Crystal	Symmetry	Method	Interband imaginary permittivity ε″ at 1.5 eV
AlSn2Bi	P21/m, monoclinic	ML-r2SCAN+rVV10	36.8
RaNbO3	Pm-3m, cubic	ML-r2SCAN meta-GGA	0.141
Ga4AgSn2Sb3Pt2	Cm	ML-r2SCAN+rVV10	31.7
La7Al3	Pma2, orthorhombic	ML-r2SCAN meta-GGA	34.4
Dy2ReGe6	Pbam, orthorhombic	ML-r2SCAN meta-GGA	26.6
Cu2NiAlSe4	I-42m, tetragonal	ML-r2SCAN meta-GGA	6.4
Mn5Ge	Cmmm, orthorhombic	ML-r2SCAN meta-GGA	22.2
Rb2YbTa2O7	P21, monoclinic	ML-r2SCAN meta-GGA	0.64
YB4Pt5	P4/mmm, tetragonal	ML-r2SCAN meta-GGA	18.4
Ti2CoB	Cmcm, orthorhombic	ML-r2SCAN meta-GGA	25.8
LaNiIr	P-6m2, hexagonal	ML-r2SCAN meta-GGA	32.0
Ta10Zn3Si9	R3m	ML-r2SCAN meta-GGA	27.4
CaMgMnCu3Rh	P-3m1, trigonal	ML-r2SCAN meta-GGA	22.6
La13In2	P-1	ML-r2SCAN meta-GGA	35.2
FeTaCrRu	P4mm, tetragonal	ML-r2SCAN meta-GGA	31.4
Sr3Pt8V	R3m	ML-r2SCAN meta-GGA	30.7
Ba3Ga6Ni4Ag2	Pnma	ML-r2SCAN meta-GGA	21.5
LaTiGe2	Cmcm, orthorhombic	ML-r2SCAN meta-GGA	20.7
Ca2AgSi2	P4/mbm, tetragonal	ML-r2SCAN meta-GGA	12.9
CoRh2InB	P4/mmm, tetragonal	ML-r2SCAN meta-GGA	30.1
ZrPd2In2	F-43m	ML-r2SCAN meta-GGA	21.9
CaIr4Zn8	I4/mmm	ML-r2SCAN meta-GGA	9.9
Ti2SeB	P4/mmm, tetragonal	ML-r2SCAN meta-GGA	16.8
LaTlAu2Al	F-43m, cubic	ML-r2SCAN meta-GGA	25.1